Learned estimates of DFT results for possibly hypothetical materials (not calculations).

* CoSnNbO6 (space group P42nm): ML-r²SCAN and r²SCAN+rVV10 high-frequency dielectric constant 6.36
* NaLiY2Te4 (space group P2/m): ML-r²SCAN+rVV10 estimated energy band gap 1.26 eV
* PuSn2 (space group Fd-3m): ML-r²SCAN bulk modulus 57 GPa
* scandium pyrosilicate (space group Fd-3m), lanthanum dopant on a scandium site: ML-HSE (remark: further charges may be stable) (0/+) level relative to the valence band maximum 0.61 eV
* BNi8Y2 (space group Amm2): ML-r²SCAN shear modulus μ 70 GPa
* BeOS2Sn (space group P212121): ML-r²SCAN (remark: without LO-TO splitting) highest Γ-point phonon frequency 964 cm⁻¹
* Na2Nb2O21P6 (space group P63/mcm): ML-r²SCAN formation energy per atom -2.50 eV atom⁻¹
* GdPS (space group Pnma): ML-r²SCAN (remark: without LO-TO splitting) highest Γ-point phonon frequency 407 cm⁻¹
* Cr2O12Ra3Si3 (space group P-1): ML-r²SCAN+U and HSE06 low-frequency dielectric constant 9.9
* amorphous La76Ti13Si11 oxide: ML-HSE (remark: a learned potential made the glass) estimated bandgap energy with band tails included 4.87 eV
* Ca2KNpO6 (space group R3), (0001) facet: ML-r²SCAN ionization potential (IP) 4.03 eV
* single-layer SnS2 in contact with Pt(110): ML-r²SCAN+rVV10 with HSE06 band edges (remark: this method failed a lab check) n-type Schottky barrier height 0.34 eV
* NaLi7O4 (space group R-3m): ML-GW (G0W0 from r²SCAN) estimated energy band gap 7.68 eV
* TiSb2 contact to α-Ga2O3(0001): ML-r²SCAN with HSE06 band edges (remark: this method failed a lab check) n-type Schottky barrier height 0.39 eV
* P63/mmc Ti3Al(0001) on Pnnm In4Se3(010): ML-r²SCAN+rVV10 with HSE06 band edges (remark: this method failed a lab check) n-type Schottky barrier height 0.11 eV
* amorphous CaO-B2O3-Al2O3-SiO2 (molar ratio 42.1:16.4:15.1:26.3): ML-r²SCAN (remark: a learned potential made the glass) εs 7.7
* CaGe0.5Sn0.5O3/LaGaO3, coherently strained to (001)-oriented SrTiO3: an ML model of a dielectric-dependent hybrid with spin–orbit coupling (remark: this method failed a lab check) conduction-band edge of LaGaO3 above that of CaSn0.5Ge0.5O3 1.59 eV
* CuAu(101)–SnO2-terminated BaSnO3(001) interface: ML-r²SCAN+rVV10 with HSE06 band edges n-type Schottky barrier height 0.27 eV
* single-layer Sb2Te3 in contact with Pt3Sn(111): ML-r²SCAN+rVV10 unrelaxed work of adhesion 1.30 J/m²
* aluminum orthovanadate (space group P-1), chlorine dopant on an oxygen site: ML-HSE (remark: further charges may be stable) acceptor ionization energy (-/0) 4.55 eV
* CrO6Pb3 (space group Cmc21): ML-r²SCAN+U average linear thermal expansivity at T = 300 K 16.0 ppm/°C
* Mg5O11SrVZr2 (space group F-43m): ML-r²SCAN estimated energy band gap 0.92 eV
* AgRhSe2 (space group P63/mmc): ML-r²SCAN+rVV10 (remark: without LO-TO splitting) highest Γ-point phonon frequency 289 cm⁻¹
* AgBO2 (space group Cc), Ge on B's site: ML-r²SCAN with HSE06 band edges (remark: further charges may be stable) acceptor ionization energy (-/0) 0.99 eV
* AsBeMg2N (space group P21/m): ML-HSE formation energy per atom -0.75 eV atom⁻¹
* Ga45Ta7 (space group C2/m), gallium–tantalum anti-site defect pair, charge: 0: ML-r²SCAN formation energy of a close antisite pair 1.47 eV
* a-SiO2/(Rb,Ta)Ox/a-HfO2 (Rb:Ta = 50:50 in the interlayer): ML-r²SCAN (remark: a learned potential made the glass; this method failed a lab check; the HfO2 is largely crystalline) Vth change -1.183 V
* Ba2GeSi3O10 (space group P21), neutral Ba vacancy, Ba-rich: ML-r²SCAN E_form 11.57 eV
* Ni(001) on Zr-ended ZrB2(0001) (aluminium diboride structure): ML-r²SCAN+rVV10 (remark: this method failed a lab check) work of separation 5.24 J/m²
* monolayer HfS2 on Al(111): ML-r²SCAN+rVV10 unrelaxed work of adhesion 0.51 J/m²
* CuNiS2 (space group Cmc21), (010) facet: ML-r²SCAN specific surface energy 0.46 J/m²
* Al2As3Ga (space group Cc), (010) facet, from the bulk band edges: ML-HSE ionization potential (IP) 5.65 eV